Learned estimates of DFT results for possibly hypothetical materials (not simulated directly).

Ca2Ga3IrO7 [I-4m2, tetragonal] by ML-r²SCAN => formation energy -2.1 eV/atom